Machine-learning estimates, not calculations

Calculations on hexagonal niobium nitride (10$\bar{1}$0) on top of tetragonal cadmium tin arsenide (110) with estimated r²SCAN+rVV10 (remark: this method failed a lab check: work of separation) yield an interfacial work of separation of 0.65 J/m^2.

With estimated r²SCAN+rVV10, we obtain for tetragonal thorium oxytelluride (001) on top of tetragonal lead tetrafluoride (001) an interfacial work of separation of 1.58 J/m^2.

With estimated r²SCAN+rVV10, we obtain for cubic zinc aluminate (110) on top of cubic TiPtGe(110) an interfacial work of separation of 2.25 J/m^2.

Calculations on I4/mmm Ba4As2O(001) on I4/mmm Sr2ZnN2(001) with estimated r²SCAN+rVV10 yield an interfacial work of separation of 0.66 J/m^2.

With estimated r²SCAN+rVV10, we obtain for P4/mmm NbRu(101) on P-6m2 NbN(10-10) an interfacial work of separation of 3.61 J/m^2.

With estimated r²SCAN+rVV10, we obtain for C49 zirconium disilicide (001) on top of hexagonal niobium nitride (10$\bar{1}$0) an interfacial work of separation of 2.39 J/m^2.

Calculations on Pnma TiB(101) on Immm Li2PdO2(001) with estimated r²SCAN+rVV10 (remark: this method failed a lab check: work of separation) yield an interfacial work of separation of 3.39 J/m^2.

Calculations on tetragonal cadmium germanium arsenide (110) on top of monoclinic xenon tetrafluoride (10$\bar{2}$) with estimated r²SCAN+rVV10 yield an interfacial work of separation of 1.24 J/m^2.

With estimated r²SCAN+rVV10, we obtain for C2/m Nb2Se(100) on P63/m Nb3S4(10-10) an interfacial work of separation of 2.17 J/m^2.

Calculations on cubic Pd$_3$Sn(100) on top of trigonal Sm$_2$O$_2$Se(01$\bar{1}$1) with estimated r²SCAN+rVV10 (remark: this method failed a lab check: work of separation) yield an interfacial work of separation of 1.45 J/m^2.

With estimated r²SCAN+rVV10, we obtain for Pm-3m ZrRh3(110) on P-62m TaN(10-11) an interfacial work of separation of 3.79 J/m^2.

Calculations on cubic magnesium selenide (100) on top of B1 sodium iodide (100) with estimated r²SCAN+rVV10 yield an interfacial work of separation of 0.25 J/m^2.

With estimated r²SCAN+rVV10, we obtain for B2 HoHg(100) on top of hexagonal hafnium(10$\bar{1}$1) an interfacial work of separation of 2.93 J/m^2.

Calculations on delafossite PtCoO$_2$(01$\bar{1}$2) on top of rutile-type ruthenium dioxide (101) with estimated r²SCAN+rVV10 yield an interfacial work of separation of 1.66 J/m^2.

Calculations on zircon-type zirconium silicate (100) on top of trigonal samarium oxysulfide (0001) with estimated r²SCAN+rVV10 yield an interfacial work of separation of 1.65 J/m^2.

Calculations on cubic aluminum arsenide (110) on top of tetragonal lead chlorofluoride (001) with estimated r²SCAN+rVV10 yield an interfacial work of separation of 0.28 J/m^2.

With estimated r²SCAN+rVV10, we obtain for Pm-3m NbIr3(111) on P-3m1 Ti2O(10-10) an interfacial work of separation of 5.76 J/m^2.

With estimated r²SCAN+rVV10, we obtain for orthorhombic ruthenium diboride (001) on top of monoclinic zirconia(110) (remark: this method failed a lab check: work of separation) an interfacial work of separation of 2.04 J/m^2.

Calculations on orthorhombic gadolinium scandate (100) on top of tetragonal Si$_3$Ge(112) [diamond structure (110)] with estimated r²SCAN+rVV10 yield an interfacial work of separation of 2.04 J/m^2.

Calculations on cubic ruthenium aluminide (100) on top of orthorhombic molybdenum diphosphide (010) with estimated r²SCAN+rVV10 yield an interfacial work of separation of 4.92 J/m^2.

With estimated r²SCAN+rVV10, we obtain for cubic Laves phase ZrW$_2$(100) on top of cubic TaIr$_3$(100) an interfacial work of separation of 6.27 J/m^2.

Calculations on monoclinic Ir$_4$Si$_5$(001) on top of L21 Co$_2$FeGa(111) with estimated r²SCAN+rVV10 yield an interfacial work of separation of 4.59 J/m^2.

Calculations on hexagonal yttrium diboride (10$\bar{1}$1) on top of NaCl-type neodymium antimonide (100) with estimated r²SCAN+rVV10 yield an interfacial work of separation of 1.43 J/m^2.

Calculations on orthorhombic Ru$_5$Si$_3$(110) on top of orthorhombic ruthenium diboride (110) with estimated r²SCAN+rVV10 yield an interfacial work of separation of 4.49 J/m^2.

Calculations on Pnma PdGe(101) on I4/mcm Mo2B(101) with estimated r²SCAN+rVV10 yield an interfacial work of separation of 3.59 J/m^2.

With estimated r²SCAN+rVV10, we obtain for Fd-3m Bi2Ru2O7(110) on Fm-3m SrF2(110) (remark: this method failed a lab check: work of separation) an interfacial work of separation of 0.82 J/m^2.

With estimated r²SCAN+rVV10, we obtain for D0a Cu$_3$Al(021) on top of bcc chromium(111) an interfacial work of separation of 3.25 J/m^2.

With estimated r²SCAN+rVV10, we obtain for orthorhombic Ba$_2$ZnAs$_2$(010) on top of monoclinic Ba$_3$As$_{14}$(010) an interfacial work of separation of 0.41 J/m^2.

With estimated r²SCAN+rVV10, we obtain for cubic boron arsenide (111)A on top of trigonal MgAl$_2$C$_2$(0001) an interfacial work of separation of 2.1 J/m^2.

With estimated r²SCAN+rVV10, we obtain for tetragonal cadmium tin arsenide (110) on top of cubic sodium bromide (100) an interfacial work of separation of 0.27 J/m^2.

Calculations on fcc copper(100) on top of rhombohedral CuRhO$_2$(10$\bar{1}$4) with estimated r²SCAN+rVV10 (remark: this method failed a lab check: work of separation) yield an interfacial work of separation of 2.28 J/m^2.

Calculations on a scandium(0001)/TiAl-terminated Ti$_3$AlN(111) stack with estimated r²SCAN+rVV10 (remark: this method has passed no lab check, and failed one on pairs that react) yield an interfacial work of separation of 3.38 J/m^2.